# A fitted model's guesses for known or invented materials

With ML-r2SCAN+rVV10 with HSE06 band edges, we obtain for a Se dopant on a F site in ZnBa2F6 [I4/mmm, No. 139] (remark: further charges may be stable) an acceptor level (0/-) below E_c of 4.47 eV.
With ML-DFT-HSE06, we obtain for Cr on Ga's site in Au2CsGaTe2Se2 [C2] (remark: further charges may be stable) an acceptor level (0/-) below E_c of 0.69 eV.